Properties predicted by machine learning for materials that may not exist

YScCo2Al (Imm2, #44) by ML-r2SCAN → G-modulus 37.2 GPa